Predictions of a model fitted to DFT for possibly hypothetical materials (not calculations):

compound & theory & remark & work of adhesion W$_{ad}$ for rigid separation [J m⁻²] \\
\hline
crystalline Tc$_{3}$ZrC$_{4}$/amorphous SiO$_{2}$ & ML-DFT (r2SCAN) & a learned potential made the glass & 0.84 \\
LaPt/amorphous Al$_{2}$O$_{3}$ & ML-DFT (r2SCAN) & a learned potential made the glass & 2.33 \\
PtV/amorphous Al$_{2}$O$_{3}$ & ML-DFT (r2SCAN) & a learned potential made the glass & 2.11 \\
Co$_{3}$Ga/amorphous Al$_{2}$O$_{3}$, with 2 interfacial O atoms per nm² & ML-DFT (r2SCAN) & a learned potential made the glass & 1.58 \\
crystalline MoReN2 on amorphous HfO2 with 7 O/nm² between them & ML-DFT (r2SCAN) & a learned potential made the glass & 3.59 \\
crystalline HfZr/amorphous SiO$_{2}$ & ML-DFT (r2SCAN) & a learned potential made the glass & 3.35 \\
crystalline HfNbN$_{2}$/amorphous ZrO$_{2}$ & ML-DFT (r2SCAN) & a learned potential made the glass & 1.81 \\
crystalline Be$_{3}$Sc/amorphous ZrO$_{2}$, with 2 interfacial O atoms per nm² & ML-DFT (r2SCAN) & a learned potential made the glass & 4.17 \\
Mo$_{3}$N/amorphous Al$_{2}$O$_{3}$ & ML-DFT (r2SCAN) & a learned potential made the glass & 1.92 \\
Sc3Zr on amorphous ZrO2 & ML-DFT (r2SCAN) & a learned potential made the glass & 4.89 \\
crystalline TaHfN$_{2}$/amorphous HfO$_{2}$ & ML-DFT (r2SCAN) & a learned potential made the glass & 1.35 \\
crystalline Zr3MoC4 on amorphous HfO2 & ML-DFT (r2SCAN) & a learned potential made the glass & 1.80 \\
crystalline MoScC$_{2}$/amorphous SiO$_{2}$ & ML-DFT (r2SCAN) & a learned potential made the glass & 1.40 \\
Sb$_{3}$Pd/amorphous ZrO$_{2}$ & ML-DFT (r2SCAN) & a learned potential made the glass & 0.22 \\
SrAl/amorphous ZrO$_{2}$ & ML-DFT (r2SCAN) & a learned potential made the glass & 2.58 \\
crystalline Ni$_{3}$ZnN$_{4}$/amorphous HfSiO$_{4}$ & ML-DFT (r2SCAN) & a learned potential made the glass & 0.96 \\
crystalline Ni$_{3}$Hf/amorphous HfO$_{2}$ & ML-DFT (r2SCAN) & a learned potential made the glass & 3.39 \\
crystalline W3HfN4 on amorphous Al2O3 & ML-DFT (r2SCAN) & a learned potential made the glass & 1.29 \\
crystalline TiWN2 on amorphous HfO2 with 4.5 O/nm² between them & ML-DFT (r2SCAN) & a learned potential made the glass & 4.66 \\
largely disordered LaNb/amorphous HfO$_{2}$ & ML-DFT (r2SCAN) & a learned potential made the glass & 3.43 \\
crystalline NiTa on amorphous ZrO2 with 4.5 O/nm² between them & ML-DFT (r2SCAN) & a learned potential made the glass & 3.53 \\
Y$_{3}$Zr/amorphous SiO$_{2}$ & ML-DFT (r2SCAN) & a learned potential made the glass & 3.52 \\
La$_{3}$Os/amorphous SiO$_{2}$ & ML-DFT (r2SCAN) & a learned potential made the glass & 2.43 \\
NbZr/amorphous Al$_{2}$O$_{3}$, with 7 interfacial O atoms per nm² & ML-DFT (r2SCAN) & a learned potential made the glass & 2.47 \\
crystalline AlV/amorphous HfO$_{2}$, with 2 interfacial O atoms per nm² & ML-DFT (r2SCAN) & a learned potential made the glass & 2.72 \\
Mo$_{3}$Pd/amorphous HfO$_{2}$ & ML-DFT (r2SCAN) & a learned potential made the glass & 2.21 \\
Sn$_{3}$Ti/amorphous HfSiO$_{4}$, with 4.5 interfacial O atoms per nm² & ML-DFT (r2SCAN) & a learned potential made the glass & 1.52 \\
Ir$_{3}$Ti/amorphous SiO$_{2}$ & ML-DFT (r2SCAN) & a learned potential made the glass & 1.11 \\
crystalline Rh$_{3}$Pt/amorphous HfO$_{2}$ & ML-DFT (r2SCAN) & a learned potential made the glass & 1.35 \\
AlPd on amorphous Al2O3 & ML-DFT (r2SCAN) & a learned potential made the glass & 1.39 \\
Os$_{3}$Cd/amorphous ZrO$_{2}$ & ML-DFT (r2SCAN) & a learned potential made the glass & 1.00 \\